{"compound": "CoAl(110) on NaTaO3(120) (orthorhombic perovskite structure)", "method": "ML-r2SCAN+rVV10", "interface spacing [Å]": 1.4}
{"compound": "copper gold telluride Cu₅Au₃Te", "space_group": "#63", "method": "ML-DFT (r2SCAN)", "smallest principal value of unscreened ħω_p [eV]": 3.9}
{"compound": "Na₃BiO(OH)₄·2H₂O", "space_group": "#2", "method": "ML-r2SCAN+rVV10 shifted to the HSE06 gap", "estimated offset of the absorption onset above the band gap [eV]": 0.13}
{"compound": "intermetallic Sc₄Fe₃", "space_group": "#166", "method": "ML-DFT (r2SCAN)", "C33 [GPa]": 111}
{"compound": "intermetallic Ni₃SnPdAu₅", "space_group": "#12", "method": "ML-DFT (r2SCAN)", "optical reflectivity R at 650 nm [%]": 61}
{"compound": "Al₂SeS₂", "space_group": "#142", "method": "ML-DD-r2SCANH with spin-orbit coupling", "E_g^dir − E_g (DD-r2SCANH) [eV]": 0.01}
{"compound": "RaNi2V2O8", "space_group": "R-3", "system": "(0001) surface", "method": "ML-r2SCAN+U", "isotropic part of the surface stress tensor (positive for tension) [N/m]": 0.0}
{"compound": "ZrMnCr5", "space_group": "P4/mmm", "method": "ML-DFT (r2SCAN)", "DOS(E_F) [per eV per atom]": 0.59}
{"compound": "thallium calcium iodide TlCaI₃", "space_group": "#63", "method": "ML-r2SCAN shifted to the HSE06 gap+SOC", "V_d": 16}
{"compound": "intermetallic BaZn₃Ni₄Sn₄", "space_group": "#107", "method": "ML-DFT (r2SCAN)", "volume per atom [Å³ per atom]": 19}
{"compound": "Ca2Zn4Cl3F9", "space_group": "P1", "method": "ML-r2SCAN+SOC", "linear-in-k valence-band spin-splitting parameter [eV Å]": 0.070}
{"compound": "intermetallic W₂IrAl₂", "space_group": "#139", "method": "ML-DFT (r2SCAN)", "largest magnetic moment from the spin density integrated over an atomic sphere [μB]": 0.4}